Estimated by a model fitted to DFT

At the ML-HSE06 level, migration of the Cl_As–V_As pair in zinc-blende gallium arsenide (charge state -1) shows a migration barrier of 2.77 eV. At the estimated HSE06 level, interstitial Li next to interstitial O in alpha-quartz SiO2 (P3221) shows an E_b (isolated defects minus complex) for neutral pair from neutral constituents of 4.97 eV. At the estimated HSE06 level, Ge_Al-Fe_Al in alpha-alumina shows an E_b (isolated defects minus complex) for Fe_Al^•• + Ge_Al^• -> (Fe_Al–Ge_Al)^••• of -0.96 eV. According to ML-HSE06, Ga_Zn-Ba_In in InGaZnO4 (IGZO) (No. 10) (chemically ordered alloy) has an E_b (isolated defects minus complex) for neutral pair from neutral constituents of 2.63 eV. According to estimated HSE06, O_C-Ga_C in 4H-silicon carbide (No. 186) has an E_b (isolated defects minus complex) for Ga_C′ + O_C^•• -> (Ga_C–O_C)^• of 1.47 eV. At the ML-estimated HSE06 level, Be_Al-Ag_Al in 2H-aluminum nitride (remark: shallow levels aren't counted) shows an acceptor level (0/-) above E_v of 1.03 eV. According to ML-HSE06, V_Hf-Cd_Hf in HfO2 (hafnium oxide) (No. 29) (remark: shallow levels aren't counted) has an acceptor level (0/-) above E_v of 1.33 eV. At the ML-HSE06 level, Ba on Mo's site next to Se on S's site in 2H-MoS2 (P63/mmc) (remark: shallow levels aren't counted) shows an acceptor level (0/-) below E_c of 0.91 eV. According to surrogate HSE06, Ga_Si-B_Si in β-silicon nitride has an E_b (isolated defects minus complex) for neutral pair from neutral constituents of 0.66 eV. At the ML-predicted HSE06 level, interstitial Mn next to interstitial Si in diamond cubic Si (Fd-3m) shows an E_b (isolated defects minus complex) for neutral pair from neutral constituents of 2.36 eV. According to ML-predicted HSE06, Sr on Ga's site next to interstitial N in wurtzite GaN (P63mc) (remark: shallow levels aren't counted) has a double acceptor level (-/2-) above E_v of 3.17 eV. According to surrogate HSE06, Sb_Zr-Ga_Zr in monoclinic zirconia (No. 14) (remark: shallow levels aren't counted) has a donor level (+/0) above E_v of 0.6 eV. According to ML-r2SCAN, Sc migration by the interstitial mechanism in La2O3 (P-3m1) (hexagonal, charge +3) has a migration barrier of 1.36 eV. According to estimated HSE06, N_O-Mg_Zr in HfZrO4 (HZO) (No. 7) (chemically ordered alloy) has an E_b (isolated defects minus complex) for Fermi level at the host's own trapped hole's level of 1.16 eV. At the estimated HSE06 level, V_Y-Ti_Y in cubic yttrium oxide (No. 206) shows an E_b (isolated defects minus complex) for E_F at midgap of 1.27 eV. At the ML-predicted HSE06 level, O_i-S_O in beta-gallium oxide (No. 12) shows an E_b (isolated defects minus complex) for neutral pair from neutral constituents of 0.58 eV. At the ML-estimated r2SCAN level, migration of the Ti_Ga–V_Ga pair in zinc-blende gallium antimonide (charge state 0) shows a migration barrier of 1.7 eV. At the estimated HSE06 level, Zn_Ga-Si_In in CuAu-I ordered GaInAs2 (chemically ordered alloy) shows an E_b (isolated defects minus complex) for E_F at midgap of 0.32 eV. At the ML-estimated HSE06 level, Nb_Si-Fe_Si in HfSiO4 (hafnium silicate) (No. 141) shows an E_b (isolated defects minus complex) for E_F at the VBM of -0.56 eV.